fwiw the ML-estimated high-frequency permittivity of FeAs2F12 (P-1) is 2.07
Importantly, the ML-estimated high-frequency permittivity of As$_{2}$Mg$_{2}$O$_{8}$Sr is 2.7.